Rough figures, taken from calculations and perturbed at random

HfO2 (space group Pca21, orthorhombic), complex formed by a carbon-on-oxygen substitution and a carbon-on-oxygen substitution by approximate HSE06 (remark: a level of C_O–C_O may be missing) => transition level below conduction band (+1/0) 2.59 eV
alpha-Al2O3, complex formed by a carbon-on-aluminum substitution and a germanium-on-aluminum substitution by approximate HSE06 (remark: C_Al–Ge_Al(-3) has rearranged away from the named sites; the host may rearrange around C_Al–Ge_Al(-3); C_Al–Ge_Al(-4) can rearrange into a lower defect; C_Al–Ge_Al(-4) has rearranged away from the named sites; the host may rearrange around C_Al–Ge_Al(-4); C_Al–Ge_Al(-4) may not be converged) => transition level below conduction band (-3/-4) 0.99 eV